Surrogate-model predictions

Task: estimate the ML-estimated r²SCAN+rVV10 result for a PtCoO2(0001)/FeP2(001) junction (remark: this method failed a lab check: work of separation).
Answer: work of interfacial separation 5 J/m²

Task: estimate the ML-estimated r²SCAN+rVV10 result for a Pd2Si(11-21)/V(110) junction.
Answer: work of interfacial separation 4.3 J/m²

Task: estimate the ML-estimated r²SCAN+rVV10 result for a Ni(111)/TaB2(10-11) junction.
Answer: work of interfacial separation 4.4 J/m²

Q: What does ML-estimated r²SCAN+rVV10 give for a BaNb4O6(001)/TiAlN2(001) [rock salt (100)] junction?
A: The work of interfacial separation is 3 J/m².

Q: What does ML-estimated r²SCAN+rVV10 give for a ScRh3(100)/TaP(103) junction?
A: The work of interfacial separation is 4.4 J/m².

Task: estimate the ML-estimated r²SCAN+rVV10 result for P63/mmc Hf(0001) on F-43m AlAs(110) (remark: this method failed a lab check: work of separation).
Answer: work of interfacial separation 2.5 J/m²

Task: estimate the ML-estimated r²SCAN+rVV10 result for an YSi(001)/Rh(110) junction.
Answer: work of interfacial separation 4.1 J/m²

Q: What does ML-estimated r²SCAN+rVV10 give for a ZrGe2(010)/cubic CdS(110) junction (remark: this method failed a lab check: work of separation)?
A: The work of interfacial separation is 1.2 J/m².

Q: What does ML-estimated r²SCAN+rVV10 give for the TiAl(101)/NbC(110) interface (remark: this method has passed no lab check, and failed one on pairs that react)?
A: The work of separation (WoS) is 4.1 J/m².

Q: What does ML-estimated r²SCAN+rVV10 give for a CdAs2(100)/SnSe(100) (Pnma) junction?
A: The work of interfacial separation is 0.6 J/m².

Q: What does ML-estimated r²SCAN+rVV10 give for Fm-3m TiC(100) on P4/mmm TaRu(111)?
A: The work of interfacial separation is 3.5 J/m².

Task: estimate the ML-estimated r²SCAN+rVV10 result for an Y5Ge3(0001)/TiAl(101) junction.
Answer: work of interfacial separation 2.3 J/m²

Q: What does ML-estimated r²SCAN+rVV10 give for an AgGaS2(101)/InN(11-20) junction?
A: The work of interfacial separation is 1 J/m².

Q: What does ML-estimated r²SCAN+rVV10 give for a GaAs(111)B/hexagonal ZnS(0001)B junction?
A: The work of interfacial separation is 0.5 J/m².

Task: estimate the ML-estimated r²SCAN+rVV10 result for the Ce(111)/Ti-ended Ti3SiC2(0001) interface (remark: this method has passed no lab check, and failed one on pairs that react).
Answer: work of separation (WoS) 2.9 J/m²

Task: estimate the ML-estimated r²SCAN+rVV10 result for Fd-3m LiGa(100) on P63/mmc Tc(0001).
Answer: work of interfacial separation 2.8 J/m²